Output of a DFT surrogate for possibly hypothetical materials

ML-r²SCAN with HSE06's shift run on 74HfO2–10.5Ta2O5–15.5SiO2 glass (mol%) (remark: a learned potential made the glass; this method failed a lab check) finished: estimated optical gap E_opt from Tauc extrapolation = 5.09 eV
ML-r²SCAN+rVV10 with HSE06 band edges run on 1L-α-In2Se3 (tetrahedral In down) on a NiSi2 (111) electrode (remark: this method failed a lab check) finished: n-SBH = 0.51 eV
ML-DFT-r2SCAN run on Sc4Nb3S in Amm2 finished: ρ(300 K) = 124 μΩ cm
ML-DFT-r2SCAN run on YPd2P2 in I4/mmm, (112) surface finished: work function Φ = 4.30 eV